Approximate values: calculated results with some random noise added.

The value we adopt for the approximate HSE06 metastable (+1/0) thermodynamic transition level below the conduction band edge of an O–H defect pair (O_N–H_i) in zincblende BN is about 3.90 eV.
For a C–vacancy defect pair (C_O–Va_O) in bixbyite In2O3 (Ia-3, No. 206) (remark: the host may rearrange around C_O–v_O(+4)), the approximate HSE06 metastable (+5/+4) thermodynamic transition level below the conduction band edge is about 1.5 eV.
Note on a Sn–F defect pair (Sn_Hf–F_i) in baddeleyite-type HfO2 (remark: Sn_Hf–F_i can rearrange into a lower defect): metastable (-1/-2) thermodynamic transition level below the conduction band edge with approximate HSE06 is 0.47 eV.
Approximate HSE06 puts the metastable (+1/0) thermodynamic transition level below the conduction band edge for interstitial Si in diamond cubic Si (Fd-3m) at 0.77 eV.
The table lists the approximate HSE06 metastable (+1/0) thermodynamic transition level below the conduction band edge for a C–Mg defect pair (C_O–Mg_Zr) in monoclinic ZrO2 (P2_1/c, No. 14) as about 1.29 eV.
Note that the approximate HSE06 metastable (+1/0) thermodynamic transition level below the conduction band edge for Si on Ga's site next to interstitial H in wurtzite GaN (P63mc) is 1.79 eV.
Based on approximate HSE06, the metastable (-2/-3) thermodynamic transition level below the conduction band edge for a Mg–Mg defect pair (Mg_Hf–Mg_Hf) in ordered Hf0.5Zr0.5O2 (Pc, No. 7, an ordered alloy) (remark: the host may rearrange around Mg_Hf–Mg_Hf(-2)) is estimated at 3.10 eV.
Result for a C–Zn defect pair (C_O–Zn_Ga) in β-Ga2O3, approximate HSE06 level, metastable (+3/+2) thermodynamic transition level below the conduction band edge: about 0.9 eV.
In the approximate HSE06 description of a P-on-Si substitution (P_Si) in hafnon (HfSiO4) (remark: some electrons of P_Si(-3) may be the host's own), the metastable (-2/-3) thermodynamic transition level below the conduction band edge is about 1.3 eV.
Approximate HSE06 | interstitial H next to interstitial H in HfO2 (Pca21) | metastable (+1/0) thermodynamic transition level below the conduction band edge | 4.41 eV
In approximate HSE06, the metastable (+6/+5) thermodynamic transition level below the conduction band edge associated with a C–Si defect pair (C_O–Si_Hf) in HfO2 (Pca2_1, No. 29) (remark: the host may rearrange around C_O–Si_Hf(+6); C_O–Si_Hf(+6) may not be converged) is 3.09 eV.
We report the approximate HSE06 metastable (0/-1) thermodynamic transition level below the conduction band edge for a Sn–vacancy defect pair (Sn_In–Va_Zn) in InGaZnO4 (P2/m, No. 10, an ordered alloy) (remark: Sn_In–v_Zn can rearrange into a lower defect) as 2.34 eV.
The approximate HSE06 prediction for the metastable (0/-1) thermodynamic transition level below the conduction band edge of a vacant In site (Va_In) in bixbyite In2O3 (Ia-3, No. 206) is about 0.74 eV.
Method: approximate HSE06; property: metastable (+3/+2) thermodynamic transition level below the conduction band edge; structure: S on O's site next to Ti on Ga's site in β-Ga2O3 (C2/m); value: 2.75 eV.
For a vacancy–H defect pair (Va_O–H_i) in rutile SnO2, we find the approximate HSE06 metastable (+3/+2) thermodynamic transition level below the conduction band edge to be 0.95 eV.
Density functional theory with approximate HSE06 puts the metastable (+1/0) thermodynamic transition level below the conduction band edge for P on Si's site next to Si on N's site in beta-Si3N4 (P63/m) (remark: P_Si–Si_N(0) can rearrange into a lower defect; P_Si–Si_N can rearrange into a lower defect) at about 4.66 eV.
Entry for an O–O defect pair (O_N–O_N) in beta-Si3N4: approximate HSE06 metastable (+2/+1) thermodynamic transition level below the conduction band edge = 1.96 eV.
